Approximate values from a learned model for possibly hypothetical materials:

ML-r2SCAN+U and HSE06 run on RhCo(BO3)2 in R-3 finished: static dielectric constant κ = 8
ML-r2SCAN meta-GGA run on Y5NbMo2O16 in P2/c finished: static dielectric constant κ = 22
ML-r2SCAN meta-GGA run on CuSbPO6 in P-31c finished: static dielectric constant κ = 12
ML-r2SCAN meta-GGA run on ordered ZnSn0.5Si0.5P2 in I-4 finished: static dielectric constant κ = 12
ML-r2SCAN+U and HSE06 run on Zr2SnO6 in C2/m finished: static dielectric constant κ = 19
ML-r2SCAN, with HSE06's ε∞ run on BaCu3AsO8 in C2/m finished: static dielectric constant κ = 11
ML-r2SCAN+U, with HSE06's ε∞ run on LiMn4VO9 in F-43m finished: static dielectric constant κ = 13
ML-HSE06 hybrid DFT run on Sn5MoO13 in P21/c finished: static dielectric constant κ = 19
ML-HSE06 hybrid DFT run on ZnNiO2 in P4/m finished: static dielectric constant κ = 9
ML-r2SCAN+U and HSE06 run on Ba3CrTi2O9 in C2/m finished: static dielectric constant κ = 96
ML-r2SCAN and PBEsol+U run on Na2FeIO6 in P2_1/c finished: static dielectric constant κ = 19
ML-r2SCAN+U, with PBEsol+U's ε∞ run on SnTiO4 in Cmmm finished: static dielectric constant κ = 48
ML-r2SCAN and r2SCAN+rVV10 run on ordered RbCd0.5Zn0.5P in P-6m2 finished: static dielectric constant κ = 12
ML-HSE06 hybrid DFT run on Zn4Gd3Al5O16 in R32 finished: static dielectric constant κ = 16
ML-r2SCAN meta-GGA run on Pb3Zr2TiO9 in P-1 finished: static dielectric constant κ = 78
ML-r2SCAN meta-GGA run on K4Ta3NbO12 in Amm2 finished: static dielectric constant κ = 69